Predictions of a model fitted to DFT for known or invented materials (not first-principles results):

Task: estimate the ML-DFT (r2SCAN) result for O2KNaF6 (No. 225).
Answer: predicted volume deformation potential of the minimum direct band gap -0.3 eV

Task: estimate the ML-DFT (r2SCAN) result for Li3IrH6 (No. 162).
Answer: predicted volume deformation potential of the minimum direct band gap 0.1 eV